Estimates for ideal, clean interfaces

* fcc Au(110) deposited on Ruddlesden-Popper Ba2ZrS4(001): ML-r²SCAN+rVV10 (remark: this method failed a lab check: work of separation) work of separation 1.06 J/m²